Estimates for ideal, clean interfaces

| Compound | Method | Remark | Result |
|---|---|---|---|
| fcc Co(100)/DyCl3(010) | surrogate r²SCAN+rVV10 | this method failed a lab check: work of separation | separation work 0.73 J m⁻² |
| ZrTe5(010)/Co2MnSi(111) | surrogate r²SCAN+rVV10 | - | separation work 1.84 J m⁻² |
| NiAl(110)/NbPd3(001) | surrogate r²SCAN+rVV10 | - | separation work 4.02 J m⁻² |
| Al(110)/B(11-20) | surrogate r²SCAN+rVV10 | this method failed a lab check: work of separation | separation work 2.76 J m⁻² |
| Co2MnSi(111)/VH2(111) | surrogate r²SCAN+rVV10 | - | separation work 3.32 J m⁻² |
| V(100)/TaNi3(010) | surrogate r²SCAN+rVV10 | - | separation work 4.89 J m⁻² |
| Sc2C(01-11)/ZrTe(11-20) | surrogate r²SCAN+rVV10 | - | separation work 1.64 J m⁻² |
| CaMg2As2(0001)/MgO(100) | surrogate r²SCAN+rVV10 | - | separation work 0.6 J m⁻² |
| ZrGe2(010)/La2BiO2(101) | surrogate r²SCAN+rVV10 | - | separation work 1.78 J m⁻² |
| Fd-3m YPt2(110) on Cmcm HfSi2(001) | surrogate r²SCAN+rVV10 | - | separation work 3.18 J m⁻² |
| Sr3P4(110)/orthorhombic BaTiO3(100) | surrogate r²SCAN+rVV10 | - | separation work 1.32 J m⁻² |
| Pnma NiSi(001) on Im-3m Li(110) | surrogate r²SCAN+rVV10 | - | separation work 2.48 J m⁻² |
| TaAs(001)/YPd3(111) | surrogate r²SCAN+rVV10 | - | separation work 3.62 J m⁻² |
| ZrB2(10-11)/NbAs2(001) | surrogate r²SCAN+rVV10 | - | separation work 3.12 J m⁻² |
| ThN(100)/Pb2OClF(010) | surrogate r²SCAN+rVV10 | this method failed a lab check: work of separation | separation work 0.78 J m⁻² |
| KNdTe2(10-14)/TlI(001) | surrogate r²SCAN+rVV10 | - | separation work 0.44 J m⁻² |
| PtGe(001)/VB2(10-12) | surrogate r²SCAN+rVV10 | - | separation work 3.32 J m⁻² |
| TbMg(110)/TiN(100) | surrogate r²SCAN+rVV10 | - | separation work 1.88 J m⁻² |
| PtCoO2(01-12)/RuAl(110) | surrogate r²SCAN+rVV10 | - | separation work 2.92 J m⁻² |
| KTaO3(110) (cubic perovskite structure) with a Ru(0001) overlayer | surrogate r²SCAN+rVV10 | this method failed a lab check: a work of adhesion's change between two substrates | ideal work of separation (W_sep) 1.12 J m⁻² |
| LaPb3(110)/Nb3Ge(110) | surrogate r²SCAN+rVV10 | - | separation work 2.89 J m⁻² |
| VB2(10-12)/TiTc(110) | surrogate r²SCAN+rVV10 | - | separation work 4.72 J m⁻² |
| Fm-3m TbAs(100) on Pnma Sr2Sn(001) | surrogate r²SCAN+rVV10 | this method failed a lab check: work of separation | separation work 0.91 J m⁻² |
| MgGa2O4(001) (spinel structure) with a K(110) overlayer | surrogate r²SCAN+rVV10 | this method failed a lab check: a work of adhesion's change between two substrates | ideal work of separation (W_sep) 0.59 J m⁻² |